Machine-learning estimates, not calculations

Crystal	Symmetry	System	Theory	Remark	Result
α-Al₂O₃	-	interstitial copper neighboring a substitutional iron impurity at the aluminum site	ML-DFT-HSE06	-	binding energy (isolated defects minus complex) for E_F = E_v + E_g/2 0.92 eV
m-HfO₂	-	interstitial manganese neighboring a substitutional fluorine impurity at the oxygen site	ML-predicted DFT-HSE06	shallow levels aren't counted	(0/−) thermodynamic transition level below the conduction band edge 0.32 eV
4H-SiC	-	carbon self-interstitial neighboring a substitutional tellurium impurity at the carbon site	ML-estimated DFT-HSE06	-	binding energy (isolated defects minus complex) for Te(C)•• + Cᵢ•• -> (Te(C)-Cᵢ)•••• -1.93 eV
beta-Ga₂O₃	C2/m, no. 12	interstitial iron neighboring a substitutional indium impurity at the gallium site	ML-estimated DFT-HSE06	shallow levels aren't counted	(+/0) thermodynamic transition level above the valence band edge 3.69 eV